Predictions of a model fitted to DFT for real and hypothetical materials (not first-principles results)

At the ML-r2SCAN level, trigonal Sr2CaO3 (P-3m1, no. 164) shows a summed IR intensity ΣI_IR of 3859 km/mol.
At the ML-r2SCAN level, monoclinic Al3Ru4O14 (C2, no. 5) shows a largest atomic magnetic moment of 1.18 μ_B.
According to ML-r2SCAN, tetragonal Mn14GeSi (P4/mmm, no. 123) has a spin polarization of the density of states at the Fermi level of -12 %.
At the ML-r2SCAN shifted to the HSE06 gap level, BaCaReN3 (P63/mmc) shows a RI at 589 nm (polarization ⊥ c) of 2.33.
At the ML-r2SCAN+rVV10 level, amorphous germanium-arsenic-antimony-tellurium (40 at.% Ge, 6 at.% As, 24 at.% Sb and 30 at.% Te) (remark: a learned potential made the glass) shows an average CN of 3.2.
At the ML-r2SCAN+SOC level, monoclinic CsHf2(PO4)3 (P2_1/m, no. 11) shows a SOC-induced conduction-band spin splitting of 0.0 meV.
At the ML-r2SCAN+rVV10 with HSE06 band edges level, a Ti dopant on an In site in rhombohedral BiInSe3 (R3m, no. 160) (growth conditions giving the lowest defect formation energy) (remark: further charges may be stable) shows a defect formation energy at the valence band maximum (q = +1) of 0.03 eV.
According to ML-r2SCAN, Mg3OCu4 (Pmma) has a maximum spin moment within an atomic sphere of 0.34 μ_B.
According to ML-r2SCAN shifted to the HSE06 gap+SOC, trigonal BiSc(SbO4)2 (P-3m1, no. 164) has an index of refraction at 589 nm of 2.11.
According to ML-r2SCAN+rVV10, monoclinic ZrTi2Se6 (P2_1/m, no. 11) has a formation enthalpy with spin-orbit coupling of -1.37 eV atom⁻¹.
At the ML-r2SCAN+rVV10 shifted to the HSE06 gap level, triclinic C24H38Pd4I6S4O4 (P-1, no. 2) shows a predicted energy difference ΔE (absorption onset minus band gap) of 0.123 eV.
At the ML-r2SCAN+rVV10 with HSE06 band edges level, a tetragonal SnO2(110)/orthorhombic Al4CO4(110) junction shows a conduction-band edge of the film above that of the substrate of -3.53 eV.